Approximate values from a learned model for known or invented materials (not first-principles results).

formula & symmetry & case & method & remark & result \\
\hline
Ba$_2$O$_8$Si$_3$ (1 0 0) surface & P2$_1$/c & from the bulk band edges & ML-r²SCAN & - & VBM depth below vacuum 6.49 eV \\
La2AgAlSe5 & Pnma & - & ML-r2SCAN+rVV10 & - & effective mass of a hole (m*$_h$) 1.14 m_0 \\
AgCuNiRh$_2$Sb & Pmmn & - & ML-r²SCAN & - & estimated bandgap energy 0.00 eV \\
1L SnO contacted by PdBi$_2$ & - & - & ML-r2SCAN+rVV10 with HSE06 band edges & this method failed a lab check & n-type Schottky barrier 1.54 eV \\
HfZn$_3$ (21$\bar{3}$1) surface & R$\bar{3}$ & - & ML-r²SCAN & - & specific surface energy 1.55 J m-2 \\
Sc$_2$Ta$_3$ (0 0 1) surface & I4/mmm & - & ML-r²SCAN & - & O adsorption energy (r2SCAN) -3.24 eV \\
monoclinic LiAlCl$_4$ (lithium aluminium chloride) & P2$_1$/c, #14 & - & ML-r²SCAN & - & ε$_{elec}$ from r2SCAN 2.50 \\
Ba6Dy23Hf8Ti25Si16 & R3m & - & ML-r2SCAN, quasi-harmonic to first order & - & mean linear thermal expansion coefficient at 300 K from r2SCAN 9.0 ppm/K \\
C$_3$O$_{11}$Ti$_{12}$Zn$_{10}$ & I4/mmm & - & ML-r²SCAN & - & ρ(300 K) 46.3 uOhm cm \\
Co$_{0.78}$Fe$_{0.08}$Ta$_{0.05}$B$_{0.09}$ metallic glass & - & - & ML-r²SCAN & a learned potential made the glass & density ρ 9.29 g/cm³ \\
P$\bar{6}$2m TaN(10$\bar{1}$0) on C2/c LiTa$_3$O$_8$(110) & - & - & ML-r2SCAN+rVV10 with HSE06 band edges & this method failed a lab check & n-type Schottky barrier 0.52 eV \\
OsSe$_3$ in bilayer form & - & - & ML-r2SCAN+rVV10 & this method failed a lab check & work of separation W$_{sep}$ 0.435 J m-2 \\
Al$_3$O$_7$SrY & Cmm2 & - & ML-r²SCAN & - & effective mass of a hole (m*$_h$) 5.2 m_0 \\
Ga$_{12}$In$_6$Mg$_3$Sc$_2$Y$_6$Zn & I4/mmm & - & ML-r²SCAN & - & estimated bandgap energy 0.00 eV \\
I$\bar{4}$2m Zr$_3$GeO$_8$(101)/P2$_1$/c TaON(100) junction & - & - & ML-r2SCAN+rVV10 with HSE06 band edges & - & valence band offset of Zr$_3$GeO$_8$ with respect to TaON -0.78 eV \\
P4/mmm MnPt(001) on F-43m SiC(100), fit 2 & - & - & ML-r2SCAN+rVV10 with HSE06 band edges & this method failed a lab check & n-type Schottky barrier 0.66 eV \\